These calculated values have been blurred a little, so none is exact

| crystal | space group | case | method | remark | result |
|---|---|---|---|---|---|
| hafnon, HfSiO4 | - | empty O lattice site next to a vacant Hf site | approximate HSE06 | the host may rearrange around v_Hf–v_O(+2) | +2/0 level relative to the VBM 1.45 eV |
| wurtzite GaN | - | nearest-neighbor pair of the gallium vacancy and zinc in place of one gallium atom | approximate HSE06 | Zn_Ga–v_Ga(0) can rearrange into a lower defect; the host may rearrange around Zn_Ga–v_Ga(0); Zn_Ga–v_Ga can rearrange into a lower defect | energy of the 0/-1 transition above the valence band top 1.44 eV |
| α-Al2O3 | R-3c | Zn_Al substitution paired with substitutional Zr on the Al sublattice | approximate HSE06 | - | ε(+2/+1) above the valence band maximum 0.26 eV |
| o-HfO2 | Pca21 | nearest-neighbour pair of a single C atom replacing O and the Sr-on-Hf substitution | approximate HSE06 | - | transition level above valence band (+1/0) 3.32 eV |
| 4H-carborundum | - | vanadium at the silicon position paired with a vacant silicon site | approximate HSE06 | vanadium_Si–v_Si can rearrange into a lower defect | (2-/3-) defect level above the top of the valence band 2.44 eV |
| bixbyite Sc2O3 | - | complex of N in place of one O atom and Si at a Sc site | approximate HSE06 | - | thermodynamic charge transition level (0/-2) from the valence band 5.06 eV |
| germanium | - | Ga_Ge-S_Ge complex | approximate HSE06 | - | transition level for +1/0 relative to the VBM 0.33 eV |
| HfZrO4 | Pc | Mg replacing a Hf atom next to Ta at a Hf site, an ordered alloy | approximate HSE06 | the host may rearrange around Mg_Hf–Ta_Hf(+2); the host may rearrange around Mg_Hf–Ta_Hf(+1) | E(+2/+1) − E_VBM 0.44 eV |
| zinc-blende GaP | F-43m | P vacancy next to Zn at a site normally held by Ga | approximate HSE06 | - | thermodynamic +2/0 level above the valence band 0.11 eV |
| quartz-type GeO2 | - | F at an O site | approximate HSE06 | - | transition level above valence band (+1/-1) 4.15 eV |
| bulk 2H-MoS2 | - | F on S's site next to a vacancy of Mo | approximate HSE06 | - | ε(-1/-2) − E_V 1.35 eV |
| baddeleyite (ZrO2) | - | Si substituting for Zr | approximate HSE06 | - | (0/-1) level measured from the valence band maximum 4.4 eV |
| zinc-blende InP | - | H atom at an interstitial site beside a H atom at an interstitial site | approximate HSE06 | - | ε(+2/0) − E_V 0.32 eV |
| α-quartz SiO2 | - | Zr_Si substitution beside substitutional N on the O sublattice | approximate HSE06 | - | transition level above valence band (+2/+1) 1.66 eV |
| crystalline InGaZnO4, with Ga and Zn ordered in rows | - | complex of interstitial H and an interstitial H atom at nearest-neighbour separation | approximate HSE06 | at or just beyond a band edge in HSE06 | ε(+2/0) referenced to the valence band edge 3.05 eV |
| β-Si3N4 | P63/m | C_N substitutional defect and one O atom in an interstitial position on neighbouring sites | approximate HSE06 | - | thermodynamic +1/0 level above the valence band 1.54 eV |
| Si2N2O | Cmc21 | Si vacancy | approximate HSE06 | v_Si(-3) may not be converged; v_Si(-4) may not be converged; v_Si can rearrange into a lower defect | -3/-4 level, VBM-referenced 4.3 eV |
| MgO | Fm-3m | Ga occupying one Mg site as a nearest neighbour of N at a site normally held by O | approximate HSE06 | - | ε(+1/0) above the valence band maximum 1.78 eV |
| cubic BN | - | Mg in place of one B atom next to a vacancy on the B site | approximate HSE06 | Mg_B–v_B can rearrange into a lower defect | ε(-2/-3) above the valence band maximum 2.81 eV |
| 2H-WS2 | P63/mmc | vacant S site paired with a missing S atom | approximate HSE06 | - | transition level above valence band (0/-1) 0.99 eV |